Estimated by a model fitted to DFT

hcp Os(0001) covered by cubic Ca(111) | surrogate r²SCAN+rVV10 | work per unit area to separate the interface into two free surfaces 2.8 J/m²
Li(110) on Si-ended V3Si(111) (A15 structure) | surrogate r²SCAN+rVV10 (remark: this method has passed no lab check, and failed one on pairs that react) | reversible work per unit area to separate the interface into two free surfaces 2.1 J/m²
P-3m1 Ni2In3(0001) on R-3m Sb(0001) | surrogate r²SCAN+rVV10 | work per unit area to separate the interface into two free surfaces 1.1 J/m²
monoclinic NbTe2(20-1) covered by cubic ZrRh3(111) | surrogate r²SCAN+rVV10 | work per unit area to separate the interface into two free surfaces 2 J/m²
I4/mcm Zr2Ni(110) on Cmcm Zr3AlN(010) | surrogate r²SCAN+rVV10 | work per unit area to separate the interface into two free surfaces 3.7 J/m²
Fm-3m PbTe(100) on P42/mnm TiO2(100) | surrogate r²SCAN+rVV10 | work per unit area to separate the interface into two free surfaces 0.5 J/m²
cubic GaN(110) covered by tetragonal Hf2Si(211) | surrogate r²SCAN+rVV10 (remark: this method failed a lab check: work of separation) | work per unit area to separate the interface into two free surfaces 2.8 J/m²
orthorhombic LaYO3(100) covered by cubic Rb2O(110) | surrogate r²SCAN+rVV10 | work per unit area to separate the interface into two free surfaces 1 J/m²